Machine-learning estimates for materials that may not exist:

formula, functional, remark, valence band offset Ev(first layer) − Ev(second layer) [eV]
AlAs0.25P0.75/In0.5Ga0.5As0.125P0.875 on GaAs(001), ML-HSE06 + spin-orbit coupling, this method failed a lab check, -0.41
"junction between InGaAs (68.75% In) and AlGaSb (68.75% Al), pseudomorphic on InP(001)", ML-HSE06 + spin-orbit coupling, this method failed a lab check, -0.54
"junction between InGaP (31.25% In) and ZnMgSe (87.5% Zn), pseudomorphic on Ge(110)", ML-HSE06 + spin-orbit coupling, this method failed a lab check, 0.60
In0.0625Ga0.9375N/Al0.1875Ga0.8125N on ZnO(10−10), ML-HSE06 + spin-orbit coupling, this method failed a lab check, 0.10
In0.1875Al0.125Ga0.6875As/AlAs0.875Sb0.125 on Al0.5Ga0.5P(001), ML-HSE06 + spin-orbit coupling, this method failed a lab check, 0.30
GaAs/ZnSe0.1875Te0.8125 on ZnTe(001), ML-HSE06 + spin-orbit coupling, this method failed a lab check, 0.44
In0.6875Ga0.3125As0.5Sb0.5/Al0.3125Ga0.6875As0.4375Sb0.5625 on InAs(001), ML-HSE06 + spin-orbit coupling, this method failed a lab check, 0.07
"junction between InGaP (93.75% In) and InGaAs (50% In), pseudomorphic on InP(001)", ML-HSE06 + spin-orbit coupling, this method failed a lab check, -0.43